Estimates, from a fitted model

Similarly, the ML-estimated bandgap of Y3CsTe5 is 1.4 eV.
> what's the room-temperature ML-estimated enthalpy of formation ΔH_f of GaAl2H9?
0.08 eV/at.
The ML-estimated bandgap of As3LiNd2O19Ti4 equals 3.60 electronvolts.
What's the ML-estimated lattice parameter c of Cu2CdGe0.3Sn0.7Se4 [I-42m, No. 121]? It's 12.6 Å.
The ML-estimated band gap of MnNaCs2O4 is usually quoted as 2.32 eV.
Hint: AsPt has an ML-estimated formation enthalpy of -0.38 eV/atom.
yeah KNiSbO4·H2O has an ML-estimated bulk modulus K of 62 GPa
In Ti3Si0.06Ge0.94C2, ML-estimated Young's modulus is 320 GPa.